Neural-network predictions for possibly hypothetical materials (not simulated directly):

ML-DFT (r2SCAN) gives the (001) surface of ScNb2Tc2 (I4/mmm) a γ_surf of 1.87 J m⁻².
ML-DFT (r2SCAN) gives a BaGe6/Si(100) stack, with interfacial B an interfacial energy γ of 0.45 J m⁻².